Estimated by a model fitted to DFT

## MgPd (110)/NbRu (101)
surrogate r2SCAN+rVV10 results
work of separation: 3.61 J/m²

## Co2FeAl (100)/SrNb2O6 (011)
surrogate r2SCAN+rVV10 results
remark: this method failed a lab check: work of separation
work of separation: 0.92 J/m²

## P-62m Pt2Ge(11-21) on I4/mmm TiGa3(101)
surrogate r2SCAN+rVV10 results
work of separation: 3.09 J/m²

## Pm-3m CoGa(111) on P-3m1 PtTe2(0001)
surrogate r2SCAN+rVV10 results
work of separation: 2.17 J/m²

## YZn (100)/SnO2 (100)
surrogate r2SCAN+rVV10 results
remark: this method failed a lab check: work of separation
work of separation: 4.81 J/m²

## NbP (103)/NiS (02-21)
surrogate r2SCAN+rVV10 results
work of separation: 1.69 J/m²

## Pb (100)/YSb (100)
surrogate r2SCAN+rVV10 results
work of separation: 0.7 J/m²

## Ta5B6 (010)/Y2Ti2O7 (100)
surrogate r2SCAN+rVV10 results
remark: this method failed a lab check: work of separation
work of separation: 1.38 J/m²